# Learned estimates of DFT results for real and hypothetical materials (not simulated directly)

- CdTe (#186), In_{Cd} center: ML-HSE06 (remark: further charges may be stable) (0/+) thermodynamic transition level above the valence band edge 1.61 eV
- amorphous Nb48Co30Bi22 oxide: ML-r2SCAN+rVV10 (remark: a learned potential made the glass) formation energy per atom (E_form) -2.36 eV atom⁻¹
- Rb4HgGa12Sb6P4 (I-43m), temperature: 300: ML-r²SCAN Tr(κ_L)/3 of the isotopically pure material at 300 K (BTE, r2SCAN functional) 3.13 W/(m K)
- Sn3Os (#62), V_{Sn}× center, Sn-rich limit: ML-r²SCAN energy of formation 1.79 eV
- amorphous NbBScOx (Nb:B:Sc = 49:28:23): ML-r2SCAN+rVV10 (remark: a learned potential made the glass) Young's modulus of elasticity 77 GPa
- amorphous Sb–Te–Se (40 at.% Sb, 11 at.% Te and 49 at.% Se): ML-r²SCAN (remark: a learned potential made the glass) static k value 33.1
- LuVO4 (I41/amd), Mo on V's site, in the growth that favours it most: ML-r2SCAN with HSE06 band edges (remark: further charges may be stable) formation energy with the Fermi level at midgap -1.11 eV
- Sc2LaNaO5 (#2), H_{i} center: an ML model of the study of a defect (r2SCAN, against HSE06's band edges) (remark: further charges may be stable) ΔE_f of the defect at midgap under optimal growth conditions for its formation 0.85 eV
- NiCuAlSrGe2 (#83), (100)-oriented surface: ML-r²SCAN work function 3.82 eV
- BiLi (#227), (331)-oriented surface: ML-PBEsol surface energy σ 0.38 J/m²
- C10H11ClN3O4Se (#2): ML-r2SCAN+rVV10 electron band mass 6.4 m0
- amorphous In–As–Sb (61 at.% In, 17 at.% As and 22 at.% Sb): ML-r2SCAN with HSE06's shift (remark: a learned potential made the glass; this method failed a lab check) predicted optical gap E_opt from Tauc extrapolation 0.34 eV
- Pd2Ga (Pnma), Ga and Pd on each other's sites, charge: 0: ML-r²SCAN formation energy of a close antisite pair 1.59 eV
- Pr2O3 (#164): ML-HSE06 (remark: 4f levels left out) predicted bandgap energy 5.25 eV
- sodalite-type Mg4P6N12S, Li_{Mg} center: ML-DD-RSH-CAM (remark: further charges may be stable) (−/0) thermodynamic transition level above the valence band edge 1.85 eV
- ordered BaTe0.75S0.25 (#160), (11-20)-oriented surface: ML-r2SCAN+rVV10 VBM depth below vacuum 4.53 eV